Estimates, from a fitted model

Columns: ML-estimated total thermal conductivity [W m⁻¹ K⁻¹]; ML-estimated Young's modulus [GPa]
YbCd2Bi2 | 1.95 46.5
ScBiPd | 4.82 109
Rb4MoC3O11 | 1.19 30.2
Sn2Sb2Te5 | 0.54 45.5
CeZn0.8P0.05Sb1.95 (P4/nmm, #129) | 2.61 83
Na0.2312K0.4488Ag0.3InTe2 | 0.451 29.4
CF3 (Pnma, #62) | 2.51 12.5
Na0.96K0.04I | 1.33 20.8
In2Sn2O7 | 4.38 225
Zn0.02Co0.98Se | 8.1 76
Sn(Hg2S3)2 | 0.70 42.5
NbCoAl0.1Sn0.9 | 7.0 200
AsSnSe3 | 1.15 36.3
Rb3NH2O6 | 0.81 21.3
BaSc2Te4 | 1.13 58
Sn3P4 | 5.1 77
ZnBiS | 1.74 43.3
ZrYb0.12Ru0.98In0.9 | 5.01 166
Cd0.99Zn0.01Te (F-43m, #216) | 4.10 38.1
Fm-3m Cd2Si0.15Sn0.85 | 24.0 48.9
LaCsP | 3.89 32.1
Ba(AgTe)2 | 0.465 36.7
Zn2AsGe2P3 | 11.6 122
Cs2La4O15Ti4 | 1.40 143
Ti3Fe | 12.1 131
BaHgBr4 | 0.390 22.5
NiAs3 (Im-3, #204) | 16.1 141
Rb3Mg4InSn2S11 | 0.96 40.3
MgCr3I2O6 | 3.32 110
La2Ag6SnTe3S5 | 0.284 45.6
CsAg9Te5 | 0.187 32.7
Mg0.8Cd0.2SiP2Lu0.02O0.03 | 7.6 93